Estimates for ideal, clean interfaces

Q: What does ML-r²SCAN+rVV10 give for fcc Cu(100) on a hexagonal FeSn(10-10) substrate?
A: The ideal work of separation is 2.34 J/m2.

Task: estimate the ML-r²SCAN+rVV10 result for AgMg(110) deposited on Hf-terminated aluminium diboride-type HfB2(0001) (remark: this method has passed no lab check, and failed one on pairs that react).
Answer: ideal work of separation 3.01 J/m2

Task: estimate the ML-r²SCAN+rVV10 result for tetragonal W5Si3(110) on a hexagonal Sr(10-11) substrate.
Answer: ideal work of separation 2.18 J/m2

Q: What does ML-r²SCAN+rVV10 give for fcc Pt(100) on a monoclinic Sr2Ru3O10(10-1) substrate?
A: The ideal work of separation is 2.28 J/m2.